Approximate values from a learned model for materials that may not exist (not calculations).

Calculations on an O dopant on a S site (O_S) in gallium(III) sulfide (Fddd, No. 70) (in the growth that favours it most) with ML-r2SCAN with HSE06 band edges (remark: further charges may be stable) yield a formation energy with Fermi level in mid gap of 0.58 eV.
Calculations on a Sb dopant on a Te site (Sb_Te) in As2 Se1 Te2 (R-3m, No. 166) with an ML model of the study of a defect (r2SCAN+rVV10, against HSE06's band edges) (remark: further charges may be stable) yield a defect's formation energy in mid-gap, under the growth that favours it of 0.45 eV.
Calculations on a Dy dopant on a Lu site (Dy_Lu) in lutetium orthovanadate (I41/a, No. 88) (in the growth that favours it most) with ML-r2SCAN with HSE06 band edges (remark: further charges may be stable) yield a formation energy with Fermi level in mid gap of 0.11 eV.
Calculations on a W dopant on a Mg site (W_Mg) in ordered MgTe0.75S0.25 (Pmn21, No. 31) (in the growth that favours it most) with ML-r2SCAN+rVV10 with HSE06 band edges (remark: further charges may be stable) yield a formation energy with Fermi level in mid gap of 3.56 eV.
Calculations on As on Lu's site in LuAsSe3 (C2/m) (in the growth that favours it most) with ML-r2SCAN+rVV10 with HSE06 band edges (remark: further charges may be stable) yield a formation energy with Fermi level in mid gap of 0.09 eV.
With ML-r2SCAN with HSE06 band edges, we obtain for a Co dopant on a Mg site (Co_Mg) in barium magnesium niobate (P-3m1, No. 164) (in the growth that favours it most) (remark: further charges may be stable) a formation energy with Fermi level in mid gap of -0.01 eV.
With ML-r2SCAN+rVV10 with HSE06 band edges, we obtain for a Mg dopant on a Li site (Mg_Li) in Cl6 In1 Li1 Sn2 (R3, No. 146) (in the growth that favours it most) (remark: further charges may be stable) a formation energy with Fermi level in mid gap of 0.71 eV.
Calculations on a Si dopant on an O site (Si_O) in copper indium oxide (R-3m, No. 166) (in the growth that favours it most) with ML-r2SCAN with HSE06 band edges (remark: further charges may be stable) yield a formation energy with Fermi level in mid gap of 7.63 eV.
With ML-r2SCAN with HSE06 band edges, we obtain for O vacancy in Ti3GeO8 (P4122) (in the growth that favours it most) (remark: further charges may be stable) a formation energy with Fermi level in mid gap of -0.78 eV.
With ML-r2SCAN+rVV10 with HSE06 band edges, we obtain for Sb vacancy in In3AlSb4 (P-43m) (in the growth that favours it most) (remark: further charges may be stable) a formation energy with Fermi level in mid gap of 2.42 eV.
With an ML model of the study of a defect (r2SCAN, against HSE06's band edges), we obtain for H in an interstitial position (H_i) in cadmium diphosphide (P43212, No. 96) (remark: further charges may be stable) a defect's formation energy in mid-gap, under the growth that favours it of 1.55 eV.
With ML-r2SCAN+rVV10 with HSE06 band edges, we obtain for interstitial H in Tl4Bi2S5 (Pnma) (in the growth that favours it most) (remark: further charges may be stable) a formation energy with Fermi level in mid gap of 0.81 eV.
Calculations on a F dopant on an O site (F_O) in Ga2 O2 Se1 (I41md, No. 109) (in the growth that favours it most) with ML-r2SCAN+rVV10 with HSE06 band edges (remark: further charges may be stable) yield a formation energy with Fermi level in mid gap of 0.55 eV.
With ML-r2SCAN with HSE06 band edges, we obtain for a Li dopant on a Zn site (Li_Zn) in As1 Ge2 P3 Zn2 (C2, No. 5) (in the growth that favours it most) (remark: further charges may be stable) a formation energy with Fermi level in mid gap of 0.28 eV.
With ML-r2SCAN with HSE06 band edges, we obtain for a Te self-interstitial (Te_i) in Al1 Na1 Te2 (C2, No. 5) (in the growth that favours it most) (remark: further charges may be stable) a formation energy with Fermi level in mid gap of 0.93 eV.
With ML-r2SCAN with HSE06 band edges, we obtain for a Ti-on-Ni antisite defect (Ti_Ni) in Ni1 O5 Ti2 (Cmcm, No. 63) (in the growth that favours it most) (remark: further charges may be stable) a formation energy with Fermi level in mid gap of -1.38 eV.
Calculations on a Pr dopant on a Sm site (Pr_Sm) in Au3 Bi4 Sm3 (I-43d, No. 220) (in the growth that favours it most) with ML-r2SCAN+rVV10 with HSE06 band edges (remark: further charges may be stable) yield a formation energy with Fermi level in mid gap of -0.01 eV.
With ML-r2SCAN with HSE06 band edges, we obtain for a Ti dopant on a Nb site (Ti_Nb) in Cu1 Nb1 S3 (Pnma, No. 62) (in the growth that favours it most) (remark: further charges may be stable) a formation energy with Fermi level in mid gap of 0.43 eV.
Calculations on a Pd dopant on a Si site (Pd_Si) in Ge2 S4 Si1 (P21/c, No. 14) (in the growth that favours it most) with ML-r2SCAN+rVV10 with HSE06 band edges (remark: further charges may be stable) yield a formation energy with Fermi level in mid gap of 1.78 eV.
Calculations on an O self-interstitial (O_i) in praseodymium orthovanadate (P2/c, No. 13) (in the growth that favours it most) with ML-r2SCAN with HSE06 band edges (remark: further charges may be stable) yield a formation energy with Fermi level in mid gap of 2.71 eV.
With ML-r2SCAN with HSE06 band edges, we obtain for a Nb dopant on a Si site (Nb_Si) in As1 Be2 P3 Si2 (C2, No. 5) (in the growth that favours it most) (remark: further charges may be stable) a formation energy with Fermi level in mid gap of 2.65 eV.
Calculations on substitutional Cl (Cl_Te) in tellurium (R-3, No. 148) (in the growth that favours it most) with ML-r2SCAN+rVV10 with HSE06 band edges (remark: further charges may be stable) yield a formation energy with Fermi level in mid gap of 0.84 eV.
With an ML model of the study of a defect (r2SCAN+rVV10, against HSE06's band edges, with one trapped carrier's self-interaction removed), we obtain for a Te dopant on an I site (Te_I) in Br2 Ge3 I4 (Fdd2, No. 43) (remark: further charges may be stable) a defect's formation energy in mid-gap, under the growth that favours it of 0.01 eV.
Calculations on a Gd dopant on a Pb site (Gd_Pb) in PZT 75/25 (P1, No. 1) (in the growth that favours it most) with ML-r2SCAN with HSE06 band edges (remark: further charges may be stable) yield a formation energy with Fermi level in mid gap of -0.06 eV.
Calculations on Se on Te's site in TeO2 (Pbca) (in the growth that favours it most) with ML-r2SCAN+rVV10 with HSE06 band edges (remark: further charges may be stable) yield a formation energy with Fermi level in mid gap of 0.52 eV.
Calculations on a Co dopant on a Se site (Co_Se) in Cu3 Nb1 S2 Se2 (Cmm2, No. 35) (in the growth that favours it most) with ML-r2SCAN with HSE06 band edges (remark: further charges may be stable) yield a formation energy with Fermi level in mid gap of 2.45 eV.
Calculations on a C-on-S antisite defect (C_S) in C2 S2 Si3 (P-4m2, No. 115) (in the growth that favours it most) with ML-r2SCAN with HSE06 band edges (remark: further charges may be stable) yield a formation energy with Fermi level in mid gap of 3.12 eV.
Calculations on a Rh dopant on a Zn site (Rh_Zn) in Be1 S5 Zn4 (I-4m2, No. 119) (in the growth that favours it most) with ML-r2SCAN with HSE06 band edges (remark: further charges may be stable) yield a formation energy with Fermi level in mid gap of 1.52 eV.
With ML-r2SCAN with HSE06 band edges, we obtain for a Ce dopant on a Na site (Ce_Na) in Hf1 Na2 O7 Si2 (P-1, No. 2) (in the growth that favours it most) (remark: further charges may be stable) a formation energy with Fermi level in mid gap of -0.15 eV.
Calculations on a Zn dopant on a Ca site (Zn_Ca) in calcium metasilicate (C2/c, No. 15) (in the growth that favours it most) with ML-r2SCAN with HSE06 band edges (remark: further charges may be stable) yield a formation energy with Fermi level in mid gap of 0.96 eV.
Calculations on an As dopant on a S site (As_S) in Cd1 In1 P1 S1 (R3m, No. 160) with an ML model of the study of a defect (r2SCAN+rVV10, against HSE06's band edges) (remark: further charges may be stable) yield a defect's formation energy in mid-gap, under the growth that favours it of 0.71 eV.
With ML-r2SCAN with HSE06 band edges, we obtain for a Br dopant on an O site (Br_O) in copper scandium oxide (P63/mmc, No. 194) (in the growth that favours it most) (remark: further charges may be stable) a formation energy with Fermi level in mid gap of 3.31 eV.